Machine-learning estimates, not calculations

Ba$_3$MgNb$_2$O$_9$(0001) on CaPdF$_6$(01$\bar{1}$2) was studied in ML-predicted r2SCAN+rVV10, where its work of separation equals 1.1 J/m^2.
Ir(001) on C-terminated antiperovskite-structured Ti$_3$AlC(111) was studied in ML-predicted r2SCAN+rVV10 (remark: this method has passed no lab check, and failed one on pairs that react), where its work of separation equals 5.7 J/m^2.
Within ML-predicted r2SCAN+rVV10, ThO$_2$(111) on As$_2$SO$_6$(001) is found to have a work of separation of 0.5 J/m^2.
NbP(101) on TaRu(111) was studied in ML-predicted r2SCAN+rVV10, where its work of separation equals 4 J/m^2.
triclinic HfZrO$_4$(001) [baddeleyite (001)] on CaS(100) was studied in ML-predicted r2SCAN+rVV10, where its work of separation equals 0.8 J/m^2.
I4/mmm Hf3Te2(001) on R-3c LaCuO3(10-14) was studied in ML-predicted r2SCAN+rVV10, where its work of separation equals 1.4 J/m^2.
PtAl(111) on FePd(101) was studied in ML-predicted r2SCAN+rVV10, where its work of separation equals 3.4 J/m^2.
Within ML-predicted r2SCAN+rVV10, Ni$_3$Sn$_4$(100) on HfS$_2$(0001) (remark: this method failed a lab check: work of separation) is found to have a work of separation of 1.2 J/m^2.
Y$_2$BiO$_2$(101) on KDyS$_2$(0001) was studied in ML-predicted r2SCAN+rVV10 (remark: this method failed a lab check: work of separation), where its work of separation equals 0.9 J/m^2.
Within ML-predicted r2SCAN+rVV10, MoN(10$\bar{1}$0) on PtSi(100) is found to have a work of separation of 2.8 J/m^2.
Within ML-predicted r2SCAN+rVV10, Fm-3m Pt(100) on P-3m1 Sb2Te(0001) is found to have a work of separation of 2.5 J/m^2.
CuS$_2$(110) on SiS$_2$(010) was studied in ML-predicted r2SCAN+rVV10 (remark: this method failed a lab check: work of separation), where its work of separation equals 0.2 J/m^2.
Within ML-predicted r2SCAN+rVV10, Sm(0001) on Sc$_5$Ge$_3$(10$\bar{1}$1) is found to have a work of separation of 2.2 J/m^2.
Fm-3m Pd(100) on R-3m Bi(0001) was studied in ML-predicted r2SCAN+rVV10, where its work of separation equals 2.1 J/m^2.
P-6m2 WC(10-10) on P63/mmc NbSe2(0001) was studied in ML-predicted r2SCAN+rVV10, where its work of separation equals 0.7 J/m^2.
GeAsSe(001) on Ba$_2$ZnBi$_2$(010) was studied in ML-predicted r2SCAN+rVV10, where its work of separation equals 0.6 J/m^2.
Within ML-predicted r2SCAN+rVV10, SiO$_2$(001) (I$\bar{4}$2d) on AgCd$_2$GaS$_4$(100) is found to have a work of separation of 1.7 J/m^2.
Within ML-predicted r2SCAN+rVV10, Ag$_2$O(110) on LaInO$_3$(100) is found to have a work of separation of 1.2 J/m^2.
fcc Co(111) on PtS(110) was studied in ML-predicted r2SCAN+rVV10 (remark: this method failed a lab check: work of separation), where its work of separation equals 2.5 J/m^2.
Nb$_2$GaC(0001) on TbHg(111) was studied in ML-predicted r2SCAN+rVV10, where its work of separation equals 3.3 J/m^2.
As(0001) on Ag(111) was studied in ML-predicted r2SCAN+rVV10, where its work of separation equals 1 J/m^2.
Within ML-predicted r2SCAN+rVV10, Pt$_3$Ge(211) on CaAl$_4$O$_7$(100) (remark: this method failed a lab check: work of separation) is found to have a work of separation of 1.1 J/m^2.
Within ML-predicted r2SCAN+rVV10, Li$_2$Se(111) on K$_3$Sb(10$\bar{1}$0) is found to have a work of separation of 0.3 J/m^2.
Within ML-predicted r2SCAN+rVV10, PdHg(101) on SnTe(110) (remark: this method failed a lab check: work of separation) is found to have a work of separation of 1 J/m^2.
Sm$_2$O$_2$S(0001) on ZnSiO$_3$(100) was studied in ML-predicted r2SCAN+rVV10, where its work of separation equals 1.2 J/m^2.
Within ML-predicted r2SCAN+rVV10, MgPd(111) on Zr(0001) is found to have a work of separation of 3.3 J/m^2.
Within ML-predicted r2SCAN+rVV10, Fm-3m LaSb(100) on R-3m MgCN2(01-12) (remark: this method failed a lab check: work of separation) is found to have a work of separation of 0.5 J/m^2.
Within ML-predicted r2SCAN+rVV10, YbSi$_2$(11$\bar{2}$0) on TaAs(101) is found to have a work of separation of 2.3 J/m^2.
Within ML-predicted r2SCAN+rVV10, Ni(111) on Y$_3$GaO$_6$(110) (remark: this method failed a lab check: work of separation) is found to have a work of separation of 1.1 J/m^2.
CoGa(111) on Si(111) was studied in ML-predicted r2SCAN+rVV10 (remark: this method failed a lab check: work of separation), where its work of separation equals 4.6 J/m^2.
ErMg(110) on NdS$_2$(100) was studied in ML-predicted r2SCAN+rVV10 (remark: this method failed a lab check: work of separation), where its work of separation equals 1.8 J/m^2.
VN(100) on SnSb$_2$Te$_4$(0001) was studied in ML-predicted r2SCAN+rVV10 (remark: this method failed a lab check: work of separation), where its work of separation equals 0.6 J/m^2.